SnS (R3m), Nb on Sn's site by ML-r2SCAN with HSE06 band edges (remark: further charges may be stable) → (0/-) CTL above the VBM 0.41 eV
Pt2SnS6 (No. 12), H in an interstitial position by ML-HSE06 (remark: further charges may be stable) → (0/-) CTL above the VBM 1.75 eV
Zn2SnO4 (zinc orthostannate) (No. 74), Sb at the Sn position by ML-r2SCAN with HSE06 band edges (remark: further charges may be stable) → (0/-) CTL above the VBM 3.14 eV
K2ZrSi3O9 (No. 176), K vacancy by ML-DD-RSH-CAM (remark: further charges may be stable) → (0/-) CTL above the VBM 2.49 eV
Ca3Mg2Cu2AgIrF18 (No. 129), F interstitial by ML-r2SCAN with HSE06 band edges (remark: further charges may be stable) → (0/-) CTL above the VBM 0.96 eV
Tb3CuSiSe7 (No. 173), N at the Se position by ML-r2SCAN with HSE06 band edges (remark: further charges may be stable; 4f levels left out) → (0/-) CTL above the VBM 0.31 eV
C6H4N4O3Zn (No. 14), Cl at the O position by ML-DD-RSH-CAM (remark: further charges may be stable) → (0/-) CTL above the VBM 2.87 eV
V2O5 (Cc), Cr on V's site by ML-DD-RSH-CAM (remark: further charges may be stable) → (0/-) CTL above the VBM 2.26 eV
K2ZnSnSe4 (No. 121), K vacancy by ML-r2SCAN with HSE06 band edges (remark: further charges may be stable) → (0/-) CTL above the VBM 0.45 eV
Sr2YGaTe5 (Cmc21), Sr on Y's site by ML-HSE06 (remark: further charges may be stable) → (0/-) CTL above the VBM 0.08 eV
KCeSiS4 (No. 4), O at the S position by ML-r2SCAN+rVV10 with HSE06 band edges (remark: further charges may be stable) → (0/-) CTL above the VBM 3.31 eV
Cu2InGaS4 (I-4), Sn on In's site by ML-r2SCAN with HSE06 band edges (remark: further charges may be stable) → (0/-) CTL above the VBM 1.52 eV
AgHgOI (No. 51), I interstitial by ML-HSE06 (remark: further charges may be stable) → (0/-) CTL above the VBM 0.97 eV
Mg2CdZnSe4 (No. 121), Co at the Mg position by ML-r2SCAN with HSE06 band edges (remark: further charges may be stable) → (0/-) CTL above the VBM 2.80 eV
phenanthrene (C14H10), P at the H position by ML-HSE06 (remark: further charges may be stable) → (0/-) CTL above the VBM 3.44 eV
SiAg2Ge2Te6 (No. 147), Sb at the Te position by ML-r2SCAN+rVV10 with HSE06 band edges (remark: further charges may be stable) → (0/-) CTL above the VBM 0.29 eV
La2ScAlO6 (No. 14), Mg at the La position by ML-r2SCAN with HSE06 band edges (remark: further charges may be stable) → (0/-) CTL above the VBM 0.80 eV
LaBO3 (lanthanum borate) (No. 11), Cl at the O position by ML-HSE06 (remark: further charges may be stable) → (0/-) CTL above the VBM 4.55 eV
As2Ga2TeSe3 (No. 5), Te vacancy by ML-HSE06 (remark: further charges may be stable) → (0/-) CTL above the VBM 1.07 eV
Rb2Te3 (Pnma), Sb on Te's site by ML-HSE06 (remark: further charges may be stable) → (0/-) CTL above the VBM 1.02 eV
CaAl2O4 (monocalcium aluminate) (No. 125), antisite Ca on the Al sublattice by ML-r2SCAN+rVV10 with HSE06 band edges (remark: further charges may be stable) → (0/-) CTL above the VBM 1.73 eV
Sr9Cu2Zn4Se14 (C2/m), O on Se's site by ML-DD-RSH-CAM (remark: further charges may be stable) → (0/-) CTL above the VBM 2.90 eV
BiSbTe3 (No. 160), Pb at the Bi position by ML-r2SCAN+rVV10 with HSE06 band edges (remark: further charges may be stable) → (0/-) CTL above the VBM 0.00 eV
MgVO2 (No. 141), O vacancy by ML-HSE06 (remark: further charges may be stable) → (0/-) CTL above the VBM 3.05 eV
Ni2Zr3S6 (No. 161), Gd at the Ni position by ML-r2SCAN+rVV10 with HSE06 band edges (remark: further charges may be stable; 4f levels left out) → (0/-) CTL above the VBM 1.00 eV
Cs2MoCl6 (cesium hexachloromolybdate(IV)) (No. 139), Cl interstitial by ML-HSE06 (remark: further charges may be stable) → (0/-) CTL above the VBM 1.62 eV
Ca2Si (Pnma), Li on Ca's site by ML-r2SCAN with HSE06 band edges (remark: further charges may be stable) → (0/-) CTL above the VBM 0.00 eV
MnNH·NH3 (No. 14), N vacancy by ML-DD-RSH-CAM (remark: further charges may be stable) → (0/-) CTL above the VBM 3.72 eV
CsLu2CuS4 (No. 1), N at the S position by ML-r2SCAN with HSE06 band edges (remark: further charges may be stable) → (0/-) CTL above the VBM 0.40 eV
kirchhoffite (CsSi2BO6), Cs vacancy by ML-DD-RSH-CAM (remark: further charges may be stable) → (0/-) CTL above the VBM 2.73 eV
Ge5Si11 (No. 1), Mo at the Ge position by ML-r2SCAN with HSE06 band edges (remark: further charges may be stable) → (0/-) CTL above the VBM 0.83 eV
W2O3(PO4)2 (Pnma), Sb on W's site by ML-HSE06 (remark: further charges may be stable) → (0/-) CTL above the VBM 2.78 eV